Machine-learning estimates, not calculations

crystal, functional, remark, work of separation [J/m2]
P6/mmm MgB2(0001) on C2/m Pt3Si(10-1), surrogate r2SCAN+rVV10, -, 3.19
Fm-3m Au (100)/Fm-3m CsF (110) junction, surrogate r2SCAN+rVV10, this method failed a lab check: work of separation, 0.41
P63/m Nb3S4 (10-10)/Fm-3m SrTe (100) junction, surrogate r2SCAN+rVV10, this method failed a lab check: work of separation, 0.95
Pm-3n Nb3Ge (100)/Pm-3m LuMg (100) junction, surrogate r2SCAN+rVV10, -, 3.38